1. (010) monoclinic Cu2HgNbAuS3 surface [Cm, no. 8], from the bulk band edges: ML-r2SCAN ionization energy 5.37 eV
2. (111) cubic Ra2PtPuO6 surface [Fm-3m, no. 225], from the bulk band edges: ML-HSE06 ionization energy 4.48 eV
3. (20-1) monoclinic Cs3Sr2US6 surface [C2/m, no. 12], from the bulk band edges: ML-r2SCAN+rVV10 ionization energy 3.06 eV
4. (011) triclinic Sr(AsF6)F surface [P-1, no. 2], from the bulk band edges: ML-r2SCAN+rVV10 ionization energy 9.62 eV
5. (110) orthorhombic KH2PO4 surface, from the bulk band edges: ML-r2SCAN ionization energy 7.12 eV
6. Rb3Ga3Fe4Te6Se2S2 [I4/mcm], (102) surface, from the bulk band edges: ML-r2SCAN+rVV10 ionization energy 4.55 eV
7. (001) orthorhombic CaIn2Se2S surface [Pnma, no. 62], from the bulk band edges: ML-r2SCAN+rVV10 ionization energy 5.40 eV
8. (100) orthorhombic CdSiO3 surface [Pnma, no. 62], from the bulk band edges: ML-HSE06 ionization energy 7.83 eV